Surrogate-model predictions for materials that may not exist (not first-principles results).

[ML-r²SCAN] rhombohedral Gd7ScMo6O30 [R-3], (10-14) facet: ionization potential = 6.74 eV
[ML-r2SCAN+U] tetragonal Sr6Ca2Sb4H2O [I4/mmm], (103) facet: ionization potential = 2.72 eV
[ML-r2SCAN+rVV10] HScO2 [Pnma], (112) surface: ionization potential = 6.60 eV
[ML-r²SCAN] tetragonal VO(PO4) (vanadium oxyphosphate) [P4/nmm], (001) facet: ionization potential = 8.16 eV
[ML-r2SCAN+rVV10] monoclinic Mg12SeS3O24 [P21/c], (10-2) facet: ionization potential = 6.07 eV
[ML-r²SCAN] monoclinic Na7Hg(PO4)(SO4)Te2 [P21], (100) facet: ionization potential = 4.55 eV
[ML-r²SCAN] cubic Zn27SeTe26 [F-43m], (110) facet: ionization potential = 5.43 eV
[ML-r²SCAN] cubic Sr3Sc2Ti3O12 [Ia-3d], (110) facet: ionization potential = 5.45 eV
[ML-r²SCAN] K2B2S7 [C2/c], (310) surface: ionization potential = 5.05 eV
[ML-r²SCAN] tetragonal K2HgO2 [I4/mmm], (112) facet: ionization potential = 3.89 eV
[ML-r²SCAN] orthorhombic Cd2AlAsTe2 [Cmc21], (310) facet: ionization potential = 5.49 eV
[ML-r²SCAN] hexagonal ordered Sc0.25Al0.75N [P63mc], (10-10) facet: ionization potential = 5.00 eV